Estimated by a model fitted to DFT

Compound  Symmetry  System  Method  Remark  Result
zinc-blende ZnS  -  Si_Zn–V_Zn complex in charge state -2  ML-predicted r2SCAN  -  migration barrier 1.74 eV
rutile TiO2  -  Mo interstitial with charge +6  ML-predicted r2SCAN  -  rate-limiting migration barrier 1.26 eV
monoclinic HfO2  -  Lu on the Hf site next to Se in place of one O atom  ML-estimated HSE06  shallow levels aren't counted  E(+1/-1) − E_VBM 2.15 eV
HfZrO4  Pc  La on Hf's site next to interstitial Na, an ordered alloy  estimated HSE06  shallow levels aren't counted  transition level above valence band (0/-2) 5.31 eV
tetragonal ZrO2  -  Fe(i) with charge +3  ML-estimated HSE06  -  hopping barrier for long-range diffusion 2.2 eV
GaP  F-43m  La migration by the vacancy mechanism, zinc-blende, on Ga's site, paired with a vacancy of Ga, charge -3  estimated r2SCAN  -  kinetic barrier to long-range diffusion 2.46 eV
2H-AlN  -  Y-on-Al substitution in the first coordination shell of As on the N sublattice  estimated HSE06  -  binding energy (positive if they attract) (As_N(+1) + Y_Al(0) → As_N–Y_Al(+1)) 0.15 eV
SiC  F-43m  Li_Si–V_Si pair in charge state -1, 3C  estimated r2SCAN  -  migration barrier 4.25 eV
bixbyite In2O3  Ia-3  complex of substitutional Ca on the In sublattice and Ti on the In site  ML-predicted HSE06  shallow levels aren't counted  ε(+1/0) referenced to the valence band edge 0.37 eV
ZnO  P63mc  +3 state of the In interstitial, wurtzite  surrogate r2SCAN  -  migration barrier 1.12 eV
InGaZnO4  P2/m  Si_Ga substitutional defect immediately neighbouring the Be_In substitutional defect, an ordered alloy  ML-estimated HSE06  shallow levels aren't counted  +2/+1 level relative to the VBM 0.16 eV
2H-MoS2  P63/mmc  nearest-neighbor pair of a N atom at an interstitial site and a Cl atom occupying a S site  ML-estimated HSE06  shallow levels aren't counted  +1/0 level relative to the VBM 0.18 eV